ScPt2Al2 (Pmmn) by ML-r²SCAN → lowest plasma frequency ωp 2.96 eV
RuPd2Sn3 (P21) by ML-r²SCAN → lowest plasma frequency ωp 2.38 eV
Y2Mn2O5S2 (I4/mmm) by ML-r²SCAN → lowest plasma frequency ωp 0.16 eV
Rh2Au6Mn (P42/mnm) by ML-r²SCAN → lowest plasma frequency ωp 3.90 eV
La2TiRh4Si3 (P-4m2) by ML-r²SCAN → lowest plasma frequency ωp 1.77 eV
Sr2ScMn2Zn2Fe14 (Cmmm) by ML-r²SCAN → lowest plasma frequency ωp 2.50 eV
LaAlIr (I-4m2) by ML-r²SCAN → lowest plasma frequency ωp 2.79 eV
Lu2Mo3Si (P63/mmc) by ML-r²SCAN → lowest plasma frequency ωp 2.97 eV
W8Bi2Se (Immm) by ML-r²SCAN → lowest plasma frequency ωp 1.69 eV
Ti3Ru2Ni (P4/mmm) by ML-r²SCAN → lowest plasma frequency ωp 3.09 eV
Hf3Zr3Fe16Sb2 (C2/m) by ML-r²SCAN → lowest plasma frequency ωp 1.96 eV
BaLiBi2 (P4/nmm) by ML-r²SCAN+rVV10 → lowest plasma frequency ωp 1.01 eV
Rb2CdTl3F12 (R-3m) by ML-r²SCAN → lowest plasma frequency ωp 1.00 eV
Ba3IrIn (P21/c) by ML-r²SCAN → lowest plasma frequency ωp 1.17 eV
Ni2CuIn (P4/mmm) by ML-r²SCAN → lowest plasma frequency ωp 3.69 eV
Zr5GaS (P4/mmm) by ML-r²SCAN → lowest plasma frequency ωp 2.74 eV